Surrogate-model predictions

{"compound": "monoclinic HfO2", "system": "Ni interstitial with a single Cu interstitial as its nearest neighbour", "method": "ML-estimated HSE06", "binding energy (positive if they attract) (Fermi level at the host's own trapped hole's level) [eV]": -1.6}